According to ML-r²SCAN, the (100) surface of Ca3AsP2 (Cmcm) has a work function of 3.29 eV.

According to ML-r²SCAN, a (121) slab of orthorhombic V3AlC (#62) has a work function of 4.26 eV.

According to ML-r²SCAN, a (121) slab of orthorhombic Ho3Mn4Ge4 (#71) has a work function of 3.86 eV.

According to ML-r²SCAN, a (110) slab of tetragonal Sc2Ir5GaB2 (#127) has a work function of 4.36 eV.

According to ML-r²SCAN, a (311) slab of cubic HoPt2 (#227) has a work function of 3.88 eV.

According to ML-r²SCAN+rVV10, a (001) slab of orthorhombic CaY2Sb2Te (#71) has a work function of 3.49 eV.

According to ML-r²SCAN, a (110) slab of tetragonal Cu3Ni6Sn2Pd16 (#139) has a work function of 4.75 eV.

At the ML-r²SCAN level, a (001) slab of monoclinic Mg5Cu5Ag2 (#12) shows a work function of 3.85 eV.

At the ML-r²SCAN level, a (101) slab of tetragonal Ag4PtGa (#124) shows a work function of 4.37 eV.

At the ML-r²SCAN level, a (111) slab of orthorhombic PrZnH (#63) shows a work function of 3.19 eV.

At the ML-r²SCAN level, a (101) slab of tetragonal Ti6Al2Tc (#139) shows a work function of 3.90 eV.

At the ML-r²SCAN level, a (0001) slab of hexagonal Zr3Tl2C2 (#194) shows a work function of 4.28 eV.